Calculated results with some random noise added

4H-SiC (P63mc), B on C's site next to N on C's site; approximate HSE; pair binding energy (neutral pair from neutral constituents, energy cost of separating the pair) 3.08 eV
wurtzite GaN, defect pair of a N-site vacancy and a S dopant on a N site; approximate HSE; pair binding energy (n-type limit, EF = Ec, energy cost of separating the pair) 1.3 eV
ZB GaAs, defect pair of a Te dopant on an As site and a Si dopant on a Ga site; approximate HSE; pair binding energy (EF = Ev + Eg/2, energy cost of separating the pair) -0.75 eV
alpha-quartz GeO2, defect pair of the H interstitial and a Ge-site vacancy; approximate HSE (remark: v_Ge–H_i can rearrange into a lower defect; v_Ge can rearrange into a lower defect); pair binding energy (V_Ge′ + H_i^{•} ⇌ (V_Ge-H_i)^{×}, energy cost of separating the pair) 3.2 eV
cubic Sc2O3 (Ia-3), vacancy of Sc next to interstitial H; approximate HSE (remark: the host may rearrange around v_Sc–H_i(+2); the host may rearrange around v_Sc(+1)); pair binding energy (V_Sc^{•} + H_i^{•} ⇌ (V_Sc-H_i)^{••}, energy cost of separating the pair) 1.13 eV
InGaZnO4 (P2/m, #10), defect pair of a Zn-site vacancy and a Sn dopant on an In site, long-range-ordered alloy; approximate HSE (remark: Sn_In–v_Zn can rearrange into a lower defect); pair binding energy (Sn_In^{•} + V_Zn′′ ⇌ (Sn_In-V_Zn)′, energy cost of separating the pair) 0.75 eV
wurtzite AlN, defect pair of an O dopant on a N site and a Li dopant on an Al site; approximate HSE; pair binding energy (neutral pair from neutral constituents, energy cost of separating the pair) 5.35 eV
rhombohedral LaAlO3 (R-3c, #167), defect pair of a Hf dopant on an Al site and a Hf dopant on an Al site; approximate HSE; pair binding energy (p-type limit, EF = Ev, energy cost of separating the pair) -0.06 eV
Si-I, defect pair of the Cr interstitial and substitutional Sn; approximate HSE; pair binding energy (neutral pair from neutral constituents, energy cost of separating the pair) -0.37 eV
zinc blende CdTe (F-43m, #216), defect pair of the H interstitial and a Te-site vacancy; approximate HSE; pair binding energy (neutral pair from neutral constituents, energy cost of separating the pair) 1.37 eV
baddeleyite-type HfO2, defect pair of the H interstitial and a Ti dopant on a Hf site; approximate HSE; pair binding energy (Ti_Hf′′ + H_i′ ⇌ (Ti_Hf-H_i)′′′, energy cost of separating the pair) 0.07 eV
beta-Ga2O3 (C2/m, #12), defect pair of an O-site vacancy and a C dopant on an O site; approximate HSE; pair binding energy (C_O′′ + V_O^{×} ⇌ (C_O-V_O)′′, energy cost of separating the pair) 0.21 eV
BN (F-43m, #216), defect pair of a N-site vacancy and a S dopant on a N site; approximate HSE (remark: S_N–v_N can rearrange into a lower defect; v_N can rearrange into a lower defect); pair binding energy (S_N^{•} + V_N^{•} ⇌ (S_N-V_N)^{••}, energy cost of separating the pair) 0.02 eV
HfZrO4 (Pc), Mg on Hf's site next to Ti on Hf's site, an ordered alloy; approximate HSE (remark: the host may rearrange around Mg_Hf–Ti_Hf(+2); the host may rearrange around Mg_Hf(+1); a lower state of Mg_Hf(+1) may be missing); pair binding energy (Mg_Hf^{•} + Ti_Hf^{•} ⇌ (Mg_Hf-Ti_Hf)^{••}, energy cost of separating the pair) 0.15 eV
hexagonal La2O3, defect pair of a Sr dopant on a La site and a Hf dopant on a La site; approximate HSE (remark: a level of Hf_La(0) may be missing); pair binding energy (Hf_La^{×} + Sr_La′ ⇌ (Hf_La-Sr_La)′, energy cost of separating the pair) 0.4 eV
anatase TiO2 (I41/amd, #141), defect pair of the H interstitial and an Y dopant on a Ti site; approximate HSE; pair binding energy (neutral pair from neutral constituents, energy cost of separating the pair) 3.12 eV
zinc blende SiGe, defect pair of the H interstitial and a Sb dopant on a Si site, long-range-ordered alloy; approximate HSE (remark: Sb_Si–H_i(0) can rearrange into a lower defect; Sb_Si–H_i can rearrange into a lower defect); pair binding energy (Sb_Si^{•} + H_i′ ⇌ (Sb_Si-H_i)^{×}, energy cost of separating the pair) 0.38 eV
ZnTe (F-43m), P on Te's site next to P on Te's site; approximate HSE; pair binding energy (P_Te′ + P_Te′ + 3 h⁺ ⇌ (P_Te-P_Te)^{•}, energy cost of separating the pair) -0.04 eV
ZrSiO4 (I41/amd), N on O's site next to a vacancy of O; approximate HSE (remark: N_O–v_O(+1) has rearranged away from the named sites); pair binding energy (N_O′ + V_O^{••} ⇌ (N_O-V_O)^{•}, energy cost of separating the pair) 1.51 eV
zinc-blende InP (F-43m), Zn on In's site next to interstitial H; approximate HSE; pair binding energy (neutral pair from neutral constituents, energy cost of separating the pair) 2.32 eV
cubic Y2O3 (Ia-3, #206), defect pair of an O-site vacancy and a F dopant on an O site; approximate HSE (remark: F_O–v_O(-1) has rearranged away from the named sites); pair binding energy (F_O′ + V_O^{×} ⇌ (F_O-V_O)′, energy cost of separating the pair) -0.01 eV
alpha-quartz SiO2 (P3221), B on Si's site next to Sn on Si's site; approximate HSE; pair binding energy (B_Si′ + Sn_Si^{×} ⇌ (B_Si-Sn_Si)′, energy cost of separating the pair) 0.26 eV
molybdenite (MoS2) (P63/mmc, #194), defect pair of a S-site vacancy and a Se dopant on a S site; approximate HSE; pair binding energy (EF = Ev + Eg/2, energy cost of separating the pair) 0.36 eV
baddeleyite (ZrO2), defect pair of an O-site vacancy and a C dopant on an O site; approximate HSE; pair binding energy (neutral pair from neutral constituents, energy cost of separating the pair) 3.51 eV
zinc-blende ZnS (F-43m), Cl on S's site next to interstitial H; approximate HSE (remark: Cl_S–H_i(+2) is lower with its parts further apart); pair binding energy (Cl_S^{•} + H_i^{•} ⇌ (Cl_S-H_i)^{••}, energy cost of separating the pair) -0.19 eV
antiferrodistortive SrTiO3, defect pair of a Sc dopant on a Ti site and a La dopant on a Sr site; approximate HSE (remark: sensitive to the host's soft mode; the perfect host can distort, which the reference lacks); pair binding energy (neutral pair from neutral constituents, energy cost of separating the pair) 2.74 eV
sapphire (Al2O3), defect pair of a Cl dopant on an O site and a C dopant on an Al site; approximate HSE (remark: a lower state of C_Al–Cl_O(+3) may be missing; C_Al–Cl_O can rearrange into a lower defect); pair binding energy (C_Al^{••} + Cl_O^{•} ⇌ (C_Al-Cl_O)^{•••}, energy cost of separating the pair) 0.81 eV
B4 ZnO, defect pair of a Sn dopant on a Zn site and a Sn dopant on a Zn site; approximate HSE; pair binding energy (neutral pair from neutral constituents, energy cost of separating the pair) 0.21 eV
zinc-blende ZnSe (F-43m), Al on Zn's site next to N on Se's site; approximate HSE; pair binding energy (p-type limit, EF = Ev, energy cost of separating the pair) 0.91 eV
CuAu-type InGaAs2, defect pair of the H interstitial and a Zn dopant on a Ga site, long-range-ordered alloy; approximate HSE; pair binding energy (neutral pair from neutral constituents, energy cost of separating the pair) 1.1 eV
MgO (Fm-3m), B on Mg's site next to Na on Mg's site; approximate HSE; pair binding energy (B_Mg^{•} + Na_Mg^{×} ⇌ (B_Mg-Na_Mg)^{•}, energy cost of separating the pair) 1.31 eV
hafnon (HfSiO4), defect pair of an Y dopant on a Hf site and a La dopant on a Hf site; approximate HSE; pair binding energy (La_Hf^{•} + Y_Hf′ ⇌ (La_Hf-Y_Hf)^{×}, energy cost of separating the pair) 0.02 eV